| compound | method | remark | valence band offset ΔE_v (positive if lower in Si0.71875Ge0.28125) [eV] |
|---|---|---|---|
| AlAs0.5625Sb0.4375/Si0.71875Ge0.28125 on In0.1875Al0.1875Ga0.625As(110) | ML-HSE06 + spin-orbit coupling | this method failed a lab check | -0.1 |